{"compound": "Fe2MnS3", "space_group": "No. 44", "system": "(010) face", "method": "ML-r2SCAN meta-GGA", "ionization potential [eV]": 5.36}
{"compound": "Te(10-10)/monoclinic Al2O3(100) heterojunction", "method": "ML-r2SCAN+rVV10 with HSE06 band edges", "valence band lineup (Te measured from Al2O3) [eV]": 3.24}
{"compound": "TaScRa2O6", "space_group": "No. 225", "method": "ML-r2SCAN meta-GGA", "effective hole mass [m_e]": 2.25}
{"compound": "CuNbN2", "space_group": "R-3m", "system": "(01-18) surface, from the bulk band edges", "method": "ML-HSE06 hybrid DFT", "ionization potential [eV]": 5.27}
{"compound": "CdRb2CsF5", "space_group": "No. 71", "method": "ML-r2SCAN meta-GGA", "remark": "without LO-TO splitting", "highest-frequency Γ mode without LO–TO splitting [1/cm]": 413}
{"compound": "F-43m ZnS(111)A on Fm-3m Tl2PtCl6(111)", "method": "ML-r2SCAN+rVV10 with HSE06 band edges", "valence band lineup (ZnS measured from Tl2PtCl6) [eV]": 1.37}
{"compound": "Li4Ti11O24", "space_group": "P1", "method": "ML-r2SCAN meta-GGA", "optical dielectric constant": 4.82}
{"compound": "Ca2HfVO6", "space_group": "C2/m", "system": "at 300 K", "method": "ML-r2SCAN+U+rVV10", "isotope-pure lattice thermal conductivity (LTC) [W m⁻¹ K⁻¹]": 5.5}
{"compound": "Ti5Sn3 on top of O-terminated diamond(100)", "method": "ML-r2SCAN with HSE06 band edges", "remark": "this method failed a lab check", "electron injection barrier [eV]": 2.87}
{"compound": "HfPdZnIn", "space_group": "F-43m", "method": "ML-r2SCAN meta-GGA", "formation energy per atom [eV/atom]": -0.42}
{"compound": "amorphous Si0.61Al0.25Sr0.14O1.73", "method": "an ML model of a learned potential", "mass density [g/cm^3]": 2.67}
{"compound": "ScLiS2", "space_group": "No. 166", "system": "at 300 K", "method": "ML-r2SCAN meta-GGA", "isotope-pure lattice thermal conductivity (LTC) [W m⁻¹ K⁻¹]": 4.8}
{"compound": "KF(100)/P(010) heterojunction", "method": "ML-r2SCAN+rVV10 with HSE06 band edges", "valence band lineup (KF measured from P) [eV]": -3.38}
{"compound": "LaTiS2N", "space_group": "I212121", "system": "neutral N vacancy, N-rich", "method": "ML-r2SCAN meta-GGA", "E_form [eV]": 2.43}
{"compound": "AgAlO2 (silver aluminate)", "space_group": "No. 194", "system": "substitutional C impurity at the O site (C_O)", "method": "ML-DD-RSH-CAM", "remark": "further charges may be stable", "(+/0) thermodynamic transition level above the valence band edge [eV]": 1.32}
{"compound": "HgO2H2P", "space_group": "No. 11", "method": "ML-r2SCAN+rVV10", "average electron effective mass [m_e]": 0.67}